Rough figures, taken from calculations and perturbed at random

HfO2 (space group Pca21), nearest-neighbour pair of Zr at a site normally held by Hf and the Mg-on-Hf substitution | approximate HSE06 (remark: the host may rearrange around Mg_Hf–Zr_Hf(+1)) | ε(+1/0) − E_V: 0.65 eV